Neural-network predictions for real and hypothetical materials (not calculations):

[ML-r²SCAN+rVV10 with HSE06 band edges] PrOI (P4/nmm), I vacancy (remark: further charges may be stable; 4f levels left out): (0/-) CTL above the VBM = 4.2 eV
[ML-hybrid DFT (HSE06)] orthorhombic MgSn2O3 (Pnma, no. 62), point defect In(Sn) (remark: further charges may be stable): (0/-) CTL above the VBM = 0.4 eV